Se(10-10) grown on ZrIr<sub>3</sub>(110) by ML-r2SCAN+rVV10 (remark: this method failed a lab check) → W<sub>sep</sub> 3.69 J m⁻²
amorphous As69Mg31 oxide by ML-DFT (r2SCAN) (remark: a learned potential made the glass) → formation energy per atom -2.18 eV/atom
InAs<sub>0.6875</sub>P<sub>0.3125</sub>/AlSb, pseudomorphic on GaAs(001) by ML-HSE06 with spin–orbit coupling (remark: this method failed a lab check) → barrier height for electrons going from InAs<sub>0.6875</sub>P<sub>0.3125</sub> to AlSb 0.47 eV
amorphous Al60Hf28Si12 oxynitride with 47% N by ML-r2SCAN+rVV10 (remark: a learned potential made the glass) → formation energy per atom -2.38 eV/atom
Fe<sub>2</sub>PtGe (P4/mmm), (111)-oriented surface by ML-DFT (r2SCAN) → work function Φ 4.71 eV
a-Si<sub>0.58</sub>Al<sub>0.26</sub>Ti<sub>0.16</sub>O<sub>x</sub>N<sub>y</sub> (N/(N+O) = 0.17) by ML-r2SCAN+rVV10 (remark: a learned potential made the glass) → density (d) 2.80 g/cm^3
Hf<sub>5</sub>Zr<sub>3</sub>Po<sub>2</sub>O<sub>20</sub> (C2/m) by ML-DD-r2SCANH with spin-orbit coupling → predicted energy band gap 4.47 eV
CaGa2As2 (R-3m), interstitial H, in the growth that favours it most by ML-r2SCAN with HSE06 band edges (remark: further charges may be stable) → formation energy ΔE<sub>f</sub> with the Fermi level at the center of the bandgap 1.23 eV
LaPd (Cmcm), (110) surface by ML-DFT (r2SCAN) → work function Φ 2.69 eV
paraelectric strontium bismuth niobate by ML-HSEsol → ε<sub>∞</sub> 5.51
K<sub>2</sub>RuOs<sub>3</sub>O<sub>12</sub> (C2) by ML-DFT (r2SCAN) → G 67 GPa
Nb(110) grown on CaCl<sub>2</sub>(100) by ML-r2SCAN+rVV10 (remark: this method failed a lab check) → W<sub>sep</sub> 0.72 J m⁻²
Ba<sub>6</sub>(NH<sub>2</sub>)<sub>2</sub>Ge<sub>5</sub> (P-62m), (11-21)-oriented surface by ML-RPBE → energy of sulfur adsorption with the revised Perdew–Burke–Ernzerhof (RPBE) functional -1.87 eV
Ti<sub>4</sub>N<sub>3</sub> (Cmmm) by ML-DFT (r2SCAN) → G 140 GPa
a-Si<sub>0.63</sub>Sr<sub>0.37</sub>O<sub>x</sub>N<sub>y</sub> (N/(N+O) = 0.16) by ML-DFT (r2SCAN) (remark: a learned potential made the glass) → formation energy per atom -2.76 eV/atom
RaLu<sub>6</sub>Ge<sub>7</sub>O<sub>24</sub> (P2<sub>1</sub>/m) by ML-DFT (r2SCAN) → ε<sub>∞</sub> 3.32
Sr2CdS3 (Imm2), temperature: 300 by ML-DFT (r2SCAN) → isotropic average of the lattice thermal conductivity tensor at 300 K without isotopic disorder (phonon Boltzmann equation, r2SCAN meta-GGA) 3.08 W m⁻¹ K⁻¹
a-Al<sub>2</sub>O<sub>3</sub>–Re<sub>3</sub>Y interface, with 4.5 O/nm² at the interface by ML-DFT (r2SCAN) (remark: a learned potential made the glass) → unrelaxed work of separation 2.87 J m⁻²
Pb(100)–1L-PbI<sub>2</sub> interface by ML-r2SCAN+rVV10 → unrelaxed work of separation W<sub>sep</sub> 0.22 J m⁻²
a-HfO<sub>2</sub>-SrO (43 mol% SrO, balance HfO<sub>2</sub>) by ML-r2SCAN+rVV10 (remark: a learned potential made the glass) → formation energy per atom -3.56 eV/atom
amorphous Co35Fe31B31P3 by ML-DFT (r2SCAN) (remark: a learned potential made the glass) → density (d) 7.48 g/cm^3
Ba3RhO4F (Pnma), (100) surface, from the bulk band edges by ML-hybrid DFT (HSE06) → ionization potential 3.67 eV
NiO(100) grown on Pd<sub>13</sub>Te<sub>3</sub>(100) by ML-r2SCAN+rVV10 (remark: this method failed a lab check) → W<sub>sep</sub> 1.52 J m⁻²
BaZn<sub>2</sub>SbN (P4/mmm) by ML-DFT (r2SCAN) (remark: without LO-TO splitting) → highest-frequency Γ mode without LO–TO splitting 412 1/cm